# Properties predicted by machine learning for materials that may not exist

Calculations on TlPO3 (P21/c) with ML-r²SCAN yield a hole mass of 3.2 m_e.
Calculations on Ba9Sr3Pu3RuO24 (P21/c) with ML-r²SCAN+U yield a hole mass of 15.7 m_e.
With ML-r²SCAN, we obtain for Pu2Ag2Te2Se3F6 (C2/m) a hole mass of 2.09 m_e.
Calculations on Fe23O32 (Cm) with ML-r²SCAN+U yield a hole mass of 11.3 m_e.
Calculations on K2RbCl3 (P-3m1) with ML-r²SCAN+rVV10 yield a hole mass of 4.7 m_e.
With ML-r²SCAN+U, we obtain for Ni2HfGeO6 (R3) a hole mass of 6.3 m_e.
With ML-r²SCAN+U, we obtain for BaScCrO4 (I4mm) a hole mass of 5.7 m_e.
Calculations on NpKO3 (Pcca) with ML-r²SCAN yield a hole mass of 6.9 m_e.
Calculations on SbZn2O2(AsO4) (Pnma) with ML-r²SCAN yield a hole mass of 2.60 m_e.
With ML-r²SCAN, we obtain for ZnZrN2 (R-3c) a hole mass of 0.58 m_e.
Calculations on Al3Cr4CdP3O19 (P21/m) with ML-r²SCAN+U yield a hole mass of 12.0 m_e.
With ML-r²SCAN, we obtain for SrCd3F8 (C2/c) a hole mass of 6.0 m_e.